Estimates, from a fitted model

compound | ML-estimated average atomic volume [Å³]
WSO6: 13.87
Cu3Ba5Si9O26: 14.42
Na2Ca2H4Si4O13: 11.43
Ca13Ge6Sn8As22: 25.0
DyAl3Bi4O12: 13.10
VNaOF3 (Pbam, orthorhombic): 12.84
GdMgAlO4: 10.91
Tm0.2Ce0.8: 33.2